Crystal  Space group  System  Method  Remark  Result
CaIrO4  P2/c  neutral O vacancy, O-rich  ML-r²SCAN  -  formation energy E_f 2.09 eV
stack of two Mo monolayers  -  -  ML-r²SCAN+rVV10  this method failed a lab check  W_sep 0.392 J m⁻²